formula & symmetry & method & result \\
\hline
CoAl in contact with Ge(100) & - & ML-r²SCAN & interface energy 1.36 J m-2 \\
BaBe$_{2}$Ge$_{3}$As$_{4}$P$_{2}$ & I$\bar{4}$2d & ML-HSEsol & total (electronic + ionic) dielectric constant 14.4 \\
Rb$_{7}$O$_{2}$Br$_{3}$ & I4/mmm & ML-r2SCAN+rVV10 & predicted band gap 0.86 eV \\
ordered Mg$_{0.75}$Zn$_{0.25}$Se & Pna2$_{1}$ & ML-HSEsol & ε$_{∞}$ 4.60 \\